Estimated by a model fitted to DFT

orthorhombic CoGe2(110)/fcc Cu(111) interface by estimated r2SCAN+rVV10 => work of interfacial separation 2.8 J m⁻²
Fm-3m Ir(100) on Pm-3m SrTiO3(110) by estimated r2SCAN+rVV10 (remark: this method failed a lab check: work of separation) => work of interfacial separation 1.7 J m⁻²
TiAl(101) on a NaTaO3(010) substrate by estimated r2SCAN+rVV10 (remark: this method failed a lab check: a work of adhesion's change between two substrates) => work of separation (WoS) 1 J m⁻²
P4/nmm ZrSiS(001) on I41/amd BaCu2O2(001) by estimated r2SCAN+rVV10 (remark: this method failed a lab check: work of separation) => work of interfacial separation 0.8 J m⁻²
orthorhombic SrRuO3(010)/hexagonal AuSn(10-10) interface by estimated r2SCAN+rVV10 => work of interfacial separation 1.5 J m⁻²
C40 TaGe2(10-10)/orthorhombic FeP2(010) interface by estimated r2SCAN+rVV10 (remark: this method failed a lab check: work of separation) => work of interfacial separation 2.7 J m⁻²
Zr(0001) on a Ca-terminated CaTiO3(010) substrate by estimated r2SCAN+rVV10 (remark: this method failed a lab check: a work of adhesion's change between two substrates) => work of separation (WoS) 1.7 J m⁻²
cubic BaO(100)/rhombohedral RbNdS2(10-11) interface by estimated r2SCAN+rVV10 => work of interfacial separation 0.3 J m⁻²
monoclinic Ni3Sn4(20-1)/fcc Cu(110) interface by estimated r2SCAN+rVV10 => work of interfacial separation 2.5 J m⁻²
cubic YB6(110)/cubic MgRh2O4(100) interface by estimated r2SCAN+rVV10 (remark: this method failed a lab check: work of separation) => work of interfacial separation 4 J m⁻²
rhombohedral RbHoSe2(10-11)/tetragonal La2O2Te(102) interface by estimated r2SCAN+rVV10 => work of interfacial separation 0.7 J m⁻²
cubic Co2MnGa(110)/tetragonal CoPt(100) interface by estimated r2SCAN+rVV10 => work of interfacial separation 4.4 J m⁻²